Task: estimate the ML-r2SCAN result for TiPt₂RuSi in P4/nmm.
Answer: elastic constant (C11) 348 GPa

Q: What does ML-r²SCAN+U give for ZnMnTeO₆ in P3̄1c?
A: The elastic constant (C11) is 330 GPa.